{"compound": "ML ZrSe2/Re(0001)", "method": "ML-r²SCAN+rVV10 with HSE06 band edges", "remark": "this method failed a lab check", "electron barrier [eV]": 0.30}